- BiAsO$_{3}$(1 0 1) [P-1]: ML-DFT (r2SCAN) valence band maximum below the vacuum level 5.62 eV
- BaAg2SiSe4 [I-42m], (100) surface: ML-r2SCAN+rVV10 valence band maximum below the vacuum level 5.09 eV
- MgF$_{2}$(1 1 0) [Fm-3m]: ML-r2SCAN+U valence band maximum below the vacuum level 8.75 eV
- BiNiO(VO$_{4}$) [P-1], (1 0 0) facet: ML-r2SCAN+U+rVV10 valence band maximum below the vacuum level 6.05 eV
- BaAl$_{2}$O$_{4}$(3 3 1) [Fd-3m]: ML-DFT (r2SCAN) valence band maximum below the vacuum level 4.37 eV
- Sc$_{4}$Ni$_{3}$O$_{8}$(1 0 1) [Cmmm]: ML-DFT (r2SCAN) valence band maximum below the vacuum level 3.76 eV
- As$_{2}$S$_{3}$(3 1 -1) [C2/m]: ML-DFT (r2SCAN) valence band maximum below the vacuum level 5.66 eV
- CaSi$_{2}$F$_{10}$(1 0 0) [C2/m]: ML-DFT (r2SCAN) valence band maximum below the vacuum level 9.90 eV
- LiScW$_{3}$O$_{8}$(10-10) [P6$_{3}$mc]: ML-r2SCAN+U valence band maximum below the vacuum level 4.83 eV
- SnTaNbO$_{6}$(1 1 0) [Cm]: ML-DFT (r2SCAN) valence band maximum below the vacuum level 6.44 eV
- SiO$_{2}$S(01-12) [R-3m]: ML-DFT (r2SCAN) valence band maximum below the vacuum level 6.59 eV
- AlGa$_{2}$Fe$_{3}$O$_{9}$(1 2 -1) [P-1]: ML-DFT (r2SCAN) valence band maximum below the vacuum level 6.15 eV
- Rb$_{2}$Ag$_{2}$Se$_{7}$(1 1 -1) [C2/c]: ML-DFT (r2SCAN) valence band maximum below the vacuum level 4.42 eV
- NaZnP(0 0 1) [Pbca]: ML-DFT (r2SCAN) valence band maximum below the vacuum level 2.78 eV
- C$_{3}$H$_{2}$KN$_{5}$O$_{5}$(0 1 0) [P2$_{1}$/c]: ML-r2SCAN+rVV10 valence band maximum below the vacuum level 6.55 eV
- Gd$_{2}$Sr(CO$_{3}$)$_{2}$(0001) [R-3m]: ML-DFT (r2SCAN) valence band maximum below the vacuum level 4.62 eV
- C$_{6}$H$_{6}$N$_{4}$Ni(0 1 0) [Pbcn]: ML-DFT (r2SCAN) valence band maximum below the vacuum level 5.29 eV
- CdI2 [P-3m1], (01-11) surface: ML-r2SCAN+rVV10 valence band maximum below the vacuum level 6.42 eV
- Sn$_{2}$HfTiO$_{6}$(2 1 0) [Fm-3m]: ML-DFT (r2SCAN) valence band maximum below the vacuum level 5.42 eV
- Lu$_{2}$TiNi$_{4}$Pb$_{3}$O$_{15}$(11-21) [P3$_{1}$]: ML-r2SCAN+U+rVV10 valence band maximum below the vacuum level 6.07 eV
- LiSrGaO$_{3}$(0 1 0) [Cc]: ML-r2SCAN+rVV10 valence band maximum below the vacuum level 4.94 eV
- Sb2SeS2 [Pnma], (100) surface: ML-DFT (r2SCAN) valence band maximum below the vacuum level 5.47 eV
- Y$_{2}$S$_{2}$O$_{5}$(1 0 -1) [C2/c]: ML-DFT (r2SCAN) valence band maximum below the vacuum level 5.82 eV
- CaPbN2 [Pna21], (100) surface: ML-DFT (r2SCAN) valence band maximum below the vacuum level 3.90 eV
- C$_{6}$O$_{2}$N$_{4}$F$_{6}$(1 0 0) [P2$_{1}$/c]: ML-r2SCAN+rVV10 valence band maximum below the vacuum level 7.84 eV
- Pr$_{3}$Si$_{2}$S$_{8}$I(0 1 0) [C2/c]: ML-DFT (r2SCAN) (remark: 4f levels left out) valence band maximum below the vacuum level 6.34 eV
- PbClF(1 2 1) [Pnma]: ML-DFT (r2SCAN) valence band maximum below the vacuum level 7.22 eV
- Sr$_{3}$CaO$_{4}$(1 0 0) [Cmmm]: ML-DFT (r2SCAN) valence band maximum below the vacuum level 3.77 eV
- Ga2TeSe4 [I4/m], (100) surface: ML-DFT (r2SCAN) valence band maximum below the vacuum level 6.08 eV
- BaSb$_{2}$O$_{4}$(1 0 -1) [C2/m]: ML-r2SCAN+rVV10 valence band maximum below the vacuum level 5.33 eV
- CuAsP(1 0 -2) [P2$_{1}$/c]: ML-DFT (r2SCAN) valence band maximum below the vacuum level 4.79 eV
- KNaSiF$_{6}$(10-11) [R-3]: ML-DFT (r2SCAN) valence band maximum below the vacuum level 8.24 eV